Machine-learning estimates, not calculations

With surrogate r²SCAN+rVV10, we obtain for a film of pyrite-type PtAs2 (100) on rhombohedral LaCuO2 (01-12) a work per unit area to separate the interface into two free surfaces of 0.9 J/m^2.
With surrogate r²SCAN+rVV10, we obtain for a film of cubic Ir (100) on cubic HfB12 (100) a work per unit area to separate the interface into two free surfaces of 6.1 J/m^2.
Calculations on a film of L12 ScRh3 (111) on cubic Cs2GeF6 (111) with surrogate r²SCAN+rVV10 (remark: this method failed a lab check: work of separation) yield a work per unit area to separate the interface into two free surfaces of 0.5 J/m^2.
Calculations on a Ce (001)/B-terminated Mo2B (001) stack with surrogate r²SCAN+rVV10 (remark: this method has passed no lab check, and failed one on pairs that react) yield a reversible work per unit area to separate the interface into two free surfaces of 3.6 J/m^2.
With surrogate r²SCAN+rVV10, we obtain for a film of cubic LaTe (100) on tetragonal NbAs (101) a work per unit area to separate the interface into two free surfaces of 2 J/m^2.
With surrogate r²SCAN+rVV10, we obtain for Pm-3m HfRu(110) on P21/c LaTaO4(100) (remark: this method failed a lab check: work of separation) a work per unit area to separate the interface into two free surfaces of 1.5 J/m^2.
With surrogate r²SCAN+rVV10, we obtain for a film of orthorhombic Cr3C2 (100) on L21 Co2FeSi (100) a work per unit area to separate the interface into two free surfaces of 5.2 J/m^2.
Calculations on a film of tetragonal Ta4N5 (001) on tetragonal KAlF4 (001) with surrogate r²SCAN+rVV10 (remark: this method failed a lab check: work of separation) yield a work per unit area to separate the interface into two free surfaces of 0.4 J/m^2.